Rough figures, taken from calculations and perturbed at random

monoclinic HfO2, Si occupying one Hf site next to Zr at a site normally held by Hf | approximate HSE06 | binding energy when E_F lies at the host's own trapped hole's level -0.05 eV
alpha-Al2O3 (R-3c), nearest-neighbour pair of an empty Al lattice site and Cl substituting for O | approximate HSE06 (remark: Cl_O–v_Al can rearrange into a lower defect; v_Al can rearrange into a lower defect) | binding energy (positive if they attract) (Cl_O(+1) + v_Al(-1) → Cl_O–v_Al(0)) 3.06 eV
Hf0.5Zr0.5O2 in hafnia's polar orthorhombic form, with Hf and Zr in alternate (001) planes, La on Hf's site next to Mg on Hf's site | approximate HSE06 (remark: the host may rearrange around Mg_Hf(0)) | binding energy (positive if they attract) (La_Hf(-1) + Mg_Hf(0) → La_Hf–Mg_Hf(-1)) 0.76 eV
3C-SiC, interstitial H paired with a vacant Si site at nearest-neighbour distance | approximate HSE06 (remark: v_Si–H_i can rearrange into a lower defect; v_Si can rearrange into a lower defect) | binding energy for v_Si(-1) + H_i(+1) → v_Si–H_i(0) 4.24 eV
α-GaN, F_i defect next to the Si_Ga substitutional defect | approximate HSE06 (remark: F_i can rearrange into a lower defect) | association energy for Si_Ga(+1) + F_i(-1) → Si_Ga–F_i(0) 0.51 eV
monoclinic ZrO2, Al on Zr's site next to Ca on Zr's site | approximate HSE06 | defect-pair binding energy for Al_Zr(-1) + Ca_Zr(-2) → Al_Zr–Ca_Zr(-3) 0.03 eV
bulk 2H-WS2, complex of substitutional chlorine on the sulfur sublattice and rhenium at a tungsten site | approximate HSE06 (remark: the donor level of Re_W is probably too deep) | binding energy at E_F = mid-gap 0.56 eV
C (Fd-3m), B at a site normally held by C paired with an interstitial C atom at nearest-neighbour distance | approximate HSE06 | binding energy (Fermi level at the valence band's top) 3.13 eV
bixbyite In2O3, nearest-neighbor pair of substitutional N on the O sublattice and Mg substituting for In | approximate HSE06 | binding energy in the neutral charge state 1.02 eV
zinc-blende InP (F-43m), phosphorus atom occupying an indium site paired with phosphorus replacing an indium atom | approximate HSE06 | binding energy (attraction positive) for P_In(0) + P_In(0) + 2 e⁻ → P_In–P_In(-2) 0.9 eV
w-AlN, S_N substitution next to Y substituting for Al | approximate HSE06 | charge-conserving binding energy for S_N(+1) + Y_Al(0) → S_N–Y_Al(+1) -0.2 eV
c-Si, nearest-neighbor pair of a vacant silicon site and selenium replacing a silicon atom | approximate HSE06 | E_B (neutral) 3.05 eV
C-type Sc2O3, interstitial H atom with F substituting for O as its nearest neighbour | approximate HSE06 | binding energy (positive if they attract) (between neutral defects) 3.57 eV
quartz-type GeO2, P_Ge substitution paired with a vacant O site | approximate HSE06 (remark: P_Ge–v_O(0) is lower with its parts further apart) | binding energy with pair and constituents neutral -0.11 eV
zinc-blende GaAs (F-43m), H atom at an interstitial site beside Se replacing an As atom | approximate HSE06 | binding energy (positive if they attract) (Fermi level at mid-gap) 0.29 eV
2H-MoS2 (P63/mmc), nearest-neighbour pair of P on the S sublattice and W at a site normally held by Mo | approximate HSE06 | reaction energy gain for P_S(-1) + W_Mo(0) → P_S–W_Mo(-1) -0.03 eV
MgO (Fm-3m), nearest-neighbor pair of interstitial H and Ti in place of one Mg atom | approximate HSE06 | neutral complex dissociation energy 2.63 eV
β-Ga2O3 (C2/m), nearest-neighbour pair of the Ca_Ga substitutional defect and Ga at an interstitial site | approximate HSE06 | charge-neutral pair binding energy 3.94 eV
cubic CaF2, La_Ca-La_Ca pair | approximate HSE06 | neutral binding energy 0.9 eV
hexagonal La2O3, 1NN complex of Zr occupying one La site with Si at a site normally held by La | approximate HSE06 (remark: the host may rearrange around Si_La–Zr_La(-2)) | energy released by the reaction Si_La(-1) + Zr_La(-1) → Si_La–Zr_La(-2) 0.9 eV
diamond-cubic Ge (Fd-3m), nearest-neighbour pair of one Sn atom in place of a host Ge atom and the Ge monovacancy | approximate HSE06 | pair binding energy for a Fermi level at the valence band's top 0.83 eV
alpha-quartz SiO2 (P3221), single Mg atom replacing Si immediately neighbouring an interstitial Na atom | approximate HSE06 (remark: the host may rearrange around Na_i(-1)) | binding energy at E_F = the conduction band's bottom 0.31 eV
zinc-blende BN, Be on B's site next to C on N's site | approximate HSE06 | Fermi-level-dependent binding energy at mid-gap -1.31 eV
CuAu-I ordered InGaAs2 (P-4m2), Si replacing a Ga atom next to a missing As atom, an ordered alloy | approximate HSE06 | binding energy (positive if they attract) (Si_Ga(+1) + v_As(+1) → Si_Ga–v_As(+2)) -0.56 eV